# Surrogate-model predictions (not calculations)

We ran ML-r²SCAN on monoclinic Al3ZnLa3 (space group C2/m) and found that its modulus of rigidity (G) is 28.2 GPa.